- B1 N1 Sr2 [Cmcm], B–Sr exchange defect, charge: 0: ML-r²SCAN total energy change on exchanging the positions of two nearby atoms 5.51 eV
- a-Hf0.89Al0.11Ox: ML-r²SCAN (remark: a learned potential made the glass) zero-frequency dielectric constant 18.2
- Mg16 Nb31 O96 V1 [P1], O self-interstitial, at the chemical potential limit most favorable to the defect: ML-r2SCAN with HSE06 band edges (remark: further charges may be stable) defect formation enthalpy with the Fermi energy at midgap 2.12 eV
- Bi2GeTe4(0001) [R-3m] with a platinum(110) [Fm-3m] overlayer: ML-r2SCAN+rVV10 (remark: this method failed a lab check) work of separation 2.13 J/m²
- Rb3AsTeS3 [Pnma], (011) surface: ML-r²SCAN ionisation energy 4.71 eV
- As2 Ba2 Sc1 [Ibam]: ML-GGA-PBEsol shear modulus G 15.6 GPa
- Mg2GeSi [Amm2]: ML-r²SCAN ΔHf -0.07 eV atom⁻¹
- P1 Si3 Te4 Y8 [R-3m]: ML-r2SCAN+rVV10 predicted band gap 0.00 eV